Estimates, from a fitted model

Columns: ML-estimated band gap [eV]; ML-estimated Debye temperature θ_D [K]; ML-estimated Young's modulus [GPa]
Na0.4Tl0.6AsSe2: 1.6, 160, 26.8
Tl3Sb0.92As0.08S3 [R3m, No. 160]: 1.8, 120, 17.7
Mg6Al6TlAsSe17: 2.5, 240, 47.3
Fe2Te5O13: 2.4, 300, 72
Rb10Hg4Sn4S17: 2.6, 160, 24.5
K3Ga3Si7S20: 3.7, 280, 40.0
Cu0.95Ag0.05FeS2: 0.51, 300, 63
Tl4SnI6: 2.1, 100, 20.9
RbDy(TeS3)2: 1.8, 190, 32.6
Ag2ZrF2(SO3)2 [Cmce, No. 64]: 3.5, 240, 39.5
YbIr4Sn2P4 [I-42m, No. 121]: 0.41, 280, 171
CdCu2GeSe3.9S0.1 [I-42m, No. 121]: 1.2, 230, 63
CsLuCdTe2.4S0.6: 1.9, 140, 32.0
CsLuPb3S5: 1.6, 170, 48.9
CdS3As [R-3]: 2.4, 220, 43.6
Zn0.95Ga0.05O: 3.3, 430, 119
technetium triiodide: 0.9, 120, 20.5
NiF34O4: 3.7, 170, 11.6
CsTmZnS3: 3.3, 220, 50
Cs2TeCl0.04Br3.96I2: 1.8, 120, 17.4
SmWN3: 1.4, 400, 214
H6PtBr2N2: 2.4, 200, 22.9
Cu10Ge3O16: 2.4, 400, 116
RbTeCl3: 2.3, 150, 18.4
SnSb0.64Bi1.36Te4: 0.22, 160, 48.0
BaTaVNi2O8: 2.3, 390, 130
SrAg2GeSe4: 1.4, 180, 39.7
Nb2Cu3NiO9: 2.2, 410, 139
Br0.05Cl0.95: 3.1, 150, 10.1
Zn4.6GaSn0.4O7: 3.1, 440, 136
K1.96In0.04SnAs2S6: 1.9, 210, 30.7
Ba2As0.35Bi1.65Se5: 1.0, 190, 52